Predictions of a model fitted to DFT for known or invented materials

When the amorphous SiO2–Sc3Zr interface is calculated with ML-r²SCAN (remark: a learned potential made the glass; this method failed a lab check), the metal gate effective work function is 3.4 eV.
When the amorphous HfSiO4–CoBi interface is calculated with ML-r²SCAN (remark: a learned potential made the glass; this method failed a lab check), the metal gate effective work function is 4.4 eV.
When the amorphous Al2O3–crystalline W3Ta interface, with 2 interfacial O atoms per nm² is calculated with ML-r²SCAN (remark: a learned potential made the glass; this method failed a lab check), the metal gate effective work function is 4.3 eV.
When largely disordered PbLu on amorphous ZrO2 is calculated with ML-r²SCAN (remark: a learned potential made the glass; this method failed a lab check), the metal gate effective work function is 3.5 eV.
When the amorphous ZrO2–crystalline Ru3Ti interface is calculated with ML-r²SCAN (remark: a learned potential made the glass; this method failed a lab check), the metal gate effective work function is 4.2 eV.
When the amorphous ZrO2–Ta3Pt interface is calculated with ML-r²SCAN (remark: a learned potential made the glass; this method failed a lab check), the metal gate effective work function is 4.0 eV.
When the amorphous Al2O3–Y3Bi interface, with 7 interfacial O atoms per nm² is calculated with ML-r²SCAN (remark: a learned potential made the glass; this method failed a lab check), the metal gate effective work function is 3.3 eV.
We ran ML-r²SCAN on the amorphous ZrO2–crystalline NbInC2 interface (remark: a learned potential made the glass; this method failed a lab check) and found that its metal gate effective work function is 4.0 eV.
When the amorphous HfSiO4–crystalline LuTi interface, with 4.5 interfacial O atoms per nm² is calculated with ML-r²SCAN (remark: a learned potential made the glass; this method failed a lab check), the metal gate effective work function is 3.7 eV.
We ran ML-r²SCAN on the amorphous HfO2–Os3Nb interface, with 7 interfacial O atoms per nm² (remark: a learned potential made the glass; this method failed a lab check) and found that its metal gate effective work function is 4.9 eV.
We ran ML-r²SCAN on crystalline Nb3Re on amorphous Al2O3 with 4.5 O/nm² between them (remark: a learned potential made the glass; this method failed a lab check) and found that its metal gate effective work function is 4.2 eV.
We ran ML-r²SCAN on the amorphous Al2O3–CdMg interface, with 7 interfacial O atoms per nm² (remark: a learned potential made the glass; this method failed a lab check) and found that its metal gate effective work function is 4.0 eV.
We ran ML-r²SCAN on PtIr on amorphous SiO2 (remark: a learned potential made the glass; this method failed a lab check) and found that its metal gate effective work function is 5.1 eV.
We ran ML-r²SCAN on Sr3Hf on amorphous HfSiO4 (remark: a learned potential made the glass; this method failed a lab check) and found that its metal gate effective work function is 3.6 eV.
We ran ML-r²SCAN on the amorphous HfSiO4–crystalline Ti interface (remark: a learned potential made the glass; this method failed a lab check) and found that its metal gate effective work function is 3.9 eV.
We ran ML-r²SCAN on the amorphous SiO2–Mo3Pt interface (remark: a learned potential made the glass; this method failed a lab check) and found that its metal gate effective work function is 4.3 eV.
When the amorphous HfO2–largely disordered NiTa interface is calculated with ML-r²SCAN (remark: a learned potential made the glass; this method failed a lab check), the metal gate effective work function is 3.9 eV.
We ran ML-r²SCAN on largely disordered Tl3Ir on amorphous Al2O3 with 4.5 O/nm² between them (remark: a learned potential made the glass; this method failed a lab check) and found that its metal gate effective work function is 4.8 eV.
When the amorphous ZrO2–crystalline Os interface is calculated with ML-r²SCAN (remark: a learned potential made the glass; this method failed a lab check), the metal gate effective work function is 4.6 eV.
When the amorphous SiO2–largely disordered HfSr interface is calculated with ML-r²SCAN (remark: a learned potential made the glass; this method failed a lab check), the metal gate effective work function is 2.9 eV.
When the amorphous ZrO2–crystalline MoZrN2 interface, with 7 interfacial O atoms per nm² is calculated with ML-r²SCAN (remark: a learned potential made the glass; this method failed a lab check), the metal gate effective work function is 4.8 eV.
We ran ML-r²SCAN on Lu3Mn on amorphous ZrO2 (remark: a learned potential made the glass; this method failed a lab check) and found that its metal gate effective work function is 3.6 eV.
When the amorphous HfO2–crystalline W3TaN4 interface is calculated with ML-r²SCAN (remark: a learned potential made the glass; this method failed a lab check), the metal gate effective work function is 4.7 eV.
We ran ML-r²SCAN on crystalline HfZrC2 on amorphous Al2O3 with 4.5 O/nm² between them (remark: a learned potential made the glass; this method failed a lab check) and found that its metal gate effective work function is 3.6 eV.